Within ML-r2SCAN, Nb4RhAg3 [P4/mmm] is found to have an ε″(633 nm) of 21.3.

UAsSe [P4/nmm] was studied in ML-r²SCAN+rVV10, where its ε″(633 nm) equals 6.1.

Within ML-r2SCAN, SrNiGa4 [Pmma] is found to have an ε″(633 nm) of 29.9.

Within ML-r2SCAN, Y3CuGa3 [C2/m] is found to have an ε″(633 nm) of 14.0.

Within ML-r2SCAN, Ru4Sn3Sb [Pm] is found to have an ε″(633 nm) of 17.7.

SmNi2Ge2 [I4/mmm] was studied in ML-r2SCAN, where its ε″(633 nm) equals 9.3.

Within ML-r2SCAN, La4Y2Al11Ni3Ru4 [I4/mmm] is found to have an ε″(633 nm) of 18.4.

Within ML-r2SCAN, La3Ga5Rh3 [Cmcm] is found to have an ε″(633 nm) of 20.7.

Within ML-r2SCAN, Nb3Ru2Se6 [P63/mcm] is found to have an ε″(633 nm) of 15.6.

Within ML-r²SCAN+rVV10, Y2Au2Bi [P4/mbm] is found to have an ε″(633 nm) of 22.2.

Within ML-r2SCAN, Zn10Cu7Ni3Sn [Cmmm] is found to have an ε″(633 nm) of 14.0.

Within ML-r2SCAN, RhPt3Ga4 [P2/m] is found to have an ε″(633 nm) of 15.1.